ML-HSE06 + SOC predicts that GaAs<sub>0.9375</sub>P<sub>0.0625</sub>/MgSe, pseudomorphic on ZnSe(001) (remark: this method failed a lab check) has an electron barrier from the first layer into the second of 0.37 eV.